At the ML-r²SCAN+rVV10 and r²SCAN level, thallium tellurite (Tl2TeO3) (space group P321, #150) shows a maximum thickness-shear electromechanical coupling coefficient k² of 3.8 %.
According to ML-r²SCAN+rVV10 and r²SCAN, ScCs3S3 (space group R3m, #160) has a maximum thickness-shear electromechanical coupling coefficient k² of 2.6 %.
At the ML-r²SCAN+rVV10 and r²SCAN level, PtCa4Se5 (space group I4, #79) shows a maximum thickness-shear electromechanical coupling coefficient k² of 1.6 %.
According to ML-r²SCAN+rVV10 and r²SCAN, Y5AgS8 (space group F-43m, #216) has a maximum thickness-shear electromechanical coupling coefficient k² of 0.2 %.
At the ML-r²SCAN and PBEsol+U level, SnFeNa2S4 (space group I-42m, #121) shows a maximum thickness-shear electromechanical coupling coefficient k² of 6.8 %.
According to ML-r2SCAN, AlSrSb2AsSe2O2 (space group P21, #4) has a maximum thickness-shear electromechanical coupling coefficient k² of 3.5 %.
According to ML-r²SCAN+rVV10 and r²SCAN, ordered Hg0.5Mg0.5Te (space group Cm, #8) has a maximum thickness-shear electromechanical coupling coefficient k² of 0.8 %.
At the ML-r²SCAN+U and HSE06 level, SrU2S14P3 (space group Cc, #9) shows a maximum thickness-shear electromechanical coupling coefficient k² of 1.8 %.
At the ML-r²SCAN+rVV10 and r²SCAN level, SnCuY3S7 (space group P63, #173) shows a maximum thickness-shear electromechanical coupling coefficient k² of 6.3 %.
According to ML-r²SCAN+rVV10 and r²SCAN, BiCa2Sr2SbTe (space group I4mm, #107) has a maximum thickness-shear electromechanical coupling coefficient k² of 0.1 %.
At the ML-r²SCAN+rVV10 and r²SCAN level, SnIn2SeS4 (space group P1, #1) shows a maximum thickness-shear electromechanical coupling coefficient k² of 3.9 %.
At the ML-r2SCAN level, MgHfRhAl (space group Cc) shows a maximum thickness-shear electromechanical coupling coefficient k² of 1.3 %.
At the ML-r2SCAN level, Pr4O4Te3 (space group Amm2) shows a maximum thickness-shear electromechanical coupling coefficient k² of 26.5 %.
According to ML-r2SCAN, Sn4Sr4KN8F (space group P4nc, #104) has a maximum thickness-shear electromechanical coupling coefficient k² of 0.5 %.
According to ML-r2SCAN, Ni3Ga2BF15 (space group Pmn21, #31) has a maximum thickness-shear electromechanical coupling coefficient k² of 0.5 %.
According to ML-PBEsol+U, V3O4F2 (space group Pmn21, #31) has a maximum thickness-shear electromechanical coupling coefficient k² of 0.8 %.